At the ML-r2SCAN level, Ba6YbAg5BiAs in Pm shows an interband ε2 (1.5 eV) of 12.7.
According to ML-r2SCAN shifted to the HSE06 gap, monoclinic In2N2H in C2/m, no. 12 has an efficiency of an ideal solar cell 0.5 μm thick by direct absorption of 21.4 %.
According to ML-r2SCAN+rVV10 with HSE06 band edges, a cubic Pt (100) contact on cubic Cu3VSe4 (100), lattice match 2 (remark: this method failed a lab check) has a hole barrier of 0.96 eV.
At the ML-r2SCAN level, tetragonal gallium cobalt phosphide (GaCo2P2) in I4/mmm, no. 139 shows a log moment slope with log volume of 3.05.
According to ML-r2SCAN+rVV10, Rb2In2S3Se in Fmm2 has a volume of 29.3 Å³/atom.
According to ML-r2SCAN+rVV10 shifted to the HSE06 gap, orthorhombic C12H8BrNO2 in Fdd2, no. 43 has a direct absorption at 589 nm of 0.0 per μm.
According to ML-r2SCAN+U, NiCr3(BO3)4 in R32 has a rms Fermi velocity of 0.96 ×10⁵ m/s.
At the ML-r2SCAN+rVV10 and r2SCAN level, cubic La3AsS3 in P2_13, no. 198 shows a largest shear d of 13.9 pC/N.
At the ML-r2SCAN shifted to the HSE06 gap level, tetragonal silver protactinium molybdenum oxide (Ag2PaMoO6) in I4/mmm, no. 139 shows an onset of direct absorption at 10 per μm of 2.38 eV.
At the ML-r2SCAN level, Ca2LaNbO6 in C2/m shows a predicted least direct gap slope with log volume of -1.53 eV.
At the ML-r2SCAN level, orthorhombic Sc4Sn2Pt9Au9 intermetallic in Pmmn, no. 59 shows a longitudinal sound speed of 3.76 km/s.
At the ML-r2SCAN level, tetragonal Ta4Rh5In intermetallic in P4/mmm, no. 123 shows an interband ε2 (0.75 eV) of 32.9.
At the ML-r2SCAN+rVV10 level, monoclinic ordered SnSr1.5Ca0.5Te3 in C2/m, no. 12 shows a distance to the next conduction band of 0.20 eV.
According to ML-r2SCAN+rVV10, Pm-3m TiRu(100) on I41/amd BaCu2O2(112) has an interface dipole of 1.24 eV.
According to ML-r2SCAN+rVV10 with HSE06 band edges, Fm-3m BaTe(100) on P63/mmc MoSe2(0001) has a conduction offset (film less substrate) of 1.22 eV.
According to ML-r2SCAN, RaRe2O6 in Pbam has a magnetisation of 0.002 T.
According to ML-r2SCAN, rhombohedral scandium silver germanide (Sc4AgGe3) in R-3m, no. 166 has an interband ε2 (3 eV) of 13.1.
At the ML-r2SCAN level, orthorhombic AgAuTa intermetallic in Immm, no. 71 shows an interband ε2 (1.25 eV) of 33.3.
According to ML-HSE06, a N vacancy in hexagonal aluminum nitride (AlN) in P6_3mc, no. 186 (remark: further charges may be stable) has a transition level below conduction band (+1/0) of 1.18 eV.
At the ML-r2SCAN+rVV10 level, tetragonal calcium manganese beryllium telluride (Ca2MnBeTe4) in I-42m, no. 121 (at T = 300 K) shows a lattice thermal conductivity of 1.24 W/(m K).
According to ML-r2SCAN, tetragonal RhCu4Au3 intermetallic in I4/mmm, no. 139 has a highest plasma frequency of 5.41 eV.
At the ML-r2SCAN level, CaCrGe2 in Cmcm shows a mean sound speed of 2.97 km/s.
According to ML-r2SCAN+rVV10 shifted to the HSE06 gap, triclinic N26H26Cl2O2P2 in P-1, no. 2 has a birefringence at 589 nm of 0.161.
According to ML-r2SCAN, orthorhombic ZrRhPdCu intermetallic in Pmmm, no. 47 has an interband ε2 (0.5 eV) of 4.9.